Machine-learning estimates, not calculations

Formula	Functional	Remark	Work of separation [J/m²]
cubic LaSn3 (110)/tetragonal CuInS2 (110) interface	ML-estimated r2SCAN+rVV10	this method failed a lab check: work of separation	1.1